Surrogate-model predictions

Q: What does estimated r2SCAN+rVV10 give for hexagonal YCu<sub>5</sub>(0001)/cubic AcH<sub>2</sub>(111)?
A: The work of separation per unit area is 1.89 J m⁻².